Rough figures, taken from calculations and perturbed at random

| Compound | Symmetry | Case | Theory | Remark | Result |
|---|---|---|---|---|---|
| HfZrO4 | Pc | C on O's site next to Sr on Hf's site, an ordered alloy | approximate HSE06 hybrid DFT | C_O–Sr_Hf(+4) may not be converged; the host may rearrange around C_O–Sr_Hf(+2) | (4+/2+) defect level above the top of the valence band 3.36 eV |
| 3C-carborundum | - | phosphorus dopant on a silicon site complexed with an oxygen dopant on a carbon site (P_{Si}–O_{C}) | approximate HSE06 hybrid DFT | - | (2+/+) defect level above the top of the valence band 0.59 eV |